Surrogate-model predictions

zinc-blende SiC, Sc on Si's site next to interstitial O by estimated HSE06 (remark: shallow levels aren't counted) => energy of the +1/0 transition above the valence band top 0.49 eV
wurtzite ZnO, Ge on Zn's site next to Re on Zn's site by surrogate HSE06 (remark: shallow levels aren't counted) => ε(+4/+3) above the valence band maximum 1.18 eV
wurtzite BeO, nearest-neighbor pair of a Li atom occupying a Be site and substitutional In on the Be sublattice by surrogate HSE06 (remark: shallow levels aren't counted) => +1/0 ionization level above the VBM 0.43 eV
theta-Al2O3, complex of scandium in place of one aluminum atom and interstitial fluorine by ML-predicted HSE06 (remark: shallow levels aren't counted) => (0/-1) level measured from the valence band maximum 1.44 eV
wurtzite AlN (P63mc), Zr occupying one Al site directly beside Cd on the Al sublattice by ML-HSE06 (remark: shallow levels aren't counted) => thermodynamic +1/0 level above the valence band 0.44 eV
diamond, S_C substitutional defect with Cr at an interstitial site as its nearest neighbour by estimated HSE06 (remark: shallow levels aren't counted) => transition level above valence band (+2/+1) 1.76 eV
anatase TiO2, F_O-O_Ti pair by ML-HSE06 (remark: shallow levels aren't counted) => E(+1/-1) − E_VBM 3.15 eV
monoclinic ZrO2, Mg at a site normally held by Zr and substitutional In on the Zr site on neighbouring sites by surrogate HSE06 (remark: shallow levels aren't counted) => +1/0 level relative to the VBM 0.57 eV
m-HfO2, complex of one K atom in place of a host Hf atom and the K_i defect at nearest-neighbour separation by surrogate HSE06 (remark: shallow levels aren't counted) => +1/0 charge-state transition energy above the VBM 0.81 eV
hexagonal GaN, extra C atom between lattice sites paired with S substituting for N at nearest-neighbour distance by ML-predicted HSE06 (remark: shallow levels aren't counted) => transition level above valence band (+3/+2) 0.67 eV
zinc-blende InP, Al on In's site next to Ga on P's site by ML-predicted HSE06 (remark: shallow levels aren't counted) => ε(-1/-2) − E_V 1.21 eV
zinc-blende CdTe, complex of substitutional P on the Te site and Mg occupying one Cd site at nearest-neighbour separation by surrogate HSE06 (remark: shallow levels aren't counted) => +1/-1 charge-state transition energy above the VBM 0.18 eV
α-quartz SiO2, Re_Si-Cu_i pair by surrogate HSE06 (remark: shallow levels aren't counted) => transition level above valence band (+3/+2) 1.12 eV
alpha-SnO (P4/nmm), substitutional Nb on the Sn site immediately neighbouring an extra C atom between lattice sites by surrogate HSE06 (remark: shallow levels aren't counted) => ε(+3/+1) − E_V 0.09 eV
h-BN (P63/mmc), Cl on N's site next to interstitial Cl by ML-HSE06 (remark: shallow levels aren't counted) => energy of the +1/0 transition above the valence band top 4.86 eV
α-CaF2, C_F-N_i complex by ML-predicted HSE06 (remark: shallow levels aren't counted) => (-2/-3) level measured from the valence band maximum 7.66 eV
tetragonal SrTiO3 (I4/mcm), Ga at a site normally held by Sr and Sn at a site normally held by Ti side by side by ML-HSE06 (remark: shallow levels aren't counted) => energy of the +1/-1 transition above the valence band top 3.18 eV
zircon-type HfSiO4, P_O-Sn_Si pair by surrogate HSE06 (remark: shallow levels aren't counted) => ε(+1/-1) above the valence band maximum 2.94 eV
HfZrO4 (Pc), As replacing a Zr atom paired with a Sc_Hf substitution, an ordered alloy by estimated HSE06 (remark: shallow levels aren't counted) => transition level above valence band (+1/0) 0.64 eV
hexagonal La2O3, interstitial C atom with one O atom in an interstitial position as its nearest neighbour by ML-estimated HSE06 (remark: shallow levels aren't counted) => energy of the +4/+2 transition above the valence band top 1.37 eV
rhombohedral perovskite LaAlO3, vanadium interstitial neighboring Be on the La site by ML-HSE06 (remark: shallow levels aren't counted) => transition level ε(0/-1) measured from the VBM 4.37 eV
bixbyite In2O3, Ge on In's site next to Sr on In's site by ML-estimated HSE06 (remark: shallow levels aren't counted) => transition level above valence band (+1/0) 0.5 eV
diamond cubic Si (Fd-3m), P substituting for Si paired with the C interstitial at nearest-neighbour distance by ML-HSE06 (remark: shallow levels aren't counted) => (0/-1) level measured from the valence band maximum 0.89 eV
quartz-type GeO2, nearest-neighbor pair of W on the Ge site and Be on the Ge site by ML-estimated HSE06 (remark: shallow levels aren't counted) => 0/-1 thermodynamic level (from VBM) 4.43 eV
bixbyite Sc2O3, first-neighbour pair formed by an extra Co atom between lattice sites and the Ti-on-Sc substitution by surrogate HSE06 (remark: shallow levels aren't counted) => +4/+3 ionization level above the VBM 0.97 eV
bulk 2H-WSe2, Al_W substitutional defect and the Mo_W substitutional defect on neighbouring sites by ML-predicted HSE06 (remark: shallow levels aren't counted) => thermodynamic -1/-2 level above the valence band 0.59 eV
zinc-blende ZnSe (F-43m), substitutional Ga on the Se site in the first coordination shell of Al substituting for Zn by ML-predicted HSE06 (remark: shallow levels aren't counted) => (+1/0) level measured from the valence band maximum 0.61 eV
rutile SnO2 (P42/mnm), Sc on Sn's site next to interstitial H by ML-predicted HSE06 (remark: shallow levels aren't counted) => transition level for +1/0 relative to the VBM 0.45 eV
zinc-blende SiGe (F-43m), vanadium (V, which isn't a vacancy) on Ge's site next to a vacancy of Si, an ordered alloy by estimated HSE06 (remark: shallow levels aren't counted) => (-1/-2) charge transition level above the VBM 0.74 eV
periclase (MgO), Ga on Mg's site next to Se on O's site by ML-estimated HSE06 (remark: shallow levels aren't counted) => (+3/+2) level measured from the valence band maximum 0.31 eV
bulk 2H-MoS2, nearest-neighbour configuration of one S atom in an interstitial position and Ge on the Mo sublattice by surrogate HSE06 (remark: shallow levels aren't counted) => ε(0/-1) − E_V 0.86 eV
monoclinic Ga2O3, first-neighbour pair formed by the F interstitial and the As_O substitutional defect by ML-predicted HSE06 (remark: shallow levels aren't counted) => location of ε(-1/-2) above the valence band edge 3.19 eV